# Values estimated by a neural network for real and hypothetical materials (not first-principles results)

| Formula | Theory | Remark | Work of separation [J/m2] |
|---|---|---|---|
| Nb(110)/RuB2(210) | ML-r2SCAN+rVV10 | this method failed a lab check | 4.57 |
| CuAu(101)/Mg-ended KMgF3(001) | ML-r2SCAN+rVV10 | this method failed a lab check | 0.51 |
| Cu3Au(111)/TaSi2(11−21) | ML-r2SCAN+rVV10 | this method failed a lab check | 3.05 |
| Ni(111) on TiC(110) (rock salt structure) | ML-r2SCAN+rVV10 | this method failed a lab check | 4.81 |
| TiAl(101)/WC-ended W2C(110) | ML-r2SCAN+rVV10 | this method failed a lab check | 4.43 |
| W(110) on SnO(001) (litharge structure) | ML-r2SCAN+rVV10 | this method failed a lab check | 1.85 |
| AgMg(110)/Ti5Si3(10−10) | ML-r2SCAN+rVV10 | this method failed a lab check | 2.31 |
| Bi(0001)/YF3(001) | ML-r2SCAN+rVV10 | this method failed a lab check | 0.30 |
| Fe(110) on YSi(111) (CrB structure) | ML-r2SCAN+rVV10 | this method failed a lab check | 3.11 |
| Cu(001) on CuAlO2(01−12) (delafossite structure) | ML-r2SCAN+rVV10 | this method failed a lab check | 1.27 |
| Au(001)/Ta3N5(011) | ML-r2SCAN+rVV10 | this method failed a lab check | 1.12 |
| Ga(010)/CaF2(111) | ML-r2SCAN+rVV10 | this method failed a lab check | 0.26 |
| Tl(0001) on LiTaO3(11−20) (lithium niobate structure) | ML-r2SCAN+rVV10 | this method failed a lab check | 0.44 |
| Be(0001)/Sr-ended SrZrO3(010) | ML-r2SCAN+rVV10 | this method failed a lab check | 1.04 |
| Be(0001)/LaScO3(001) | ML-r2SCAN+rVV10 | this method failed a lab check | 1.50 |
| Y(0001) on NiGe(011) (MnP structure) | ML-r2SCAN+rVV10 | this method failed a lab check | 3.25 |